SnMnNa2O4 (Cm, monoclinic) by ML-r2SCAN meta-GGA => mean electron mass 0.4 electron masses
double perovskite IrZnLa2O6 by ML-r2SCAN meta-GGA => mean electron mass 6 electron masses
Sr2OBrF (Amm2, orthorhombic) by ML-r2SCAN+rVV10 => mean electron mass 0.4 electron masses
Na2RbPO4 (I-42m, tetragonal) by ML-r2SCAN meta-GGA => mean electron mass 0.5 electron masses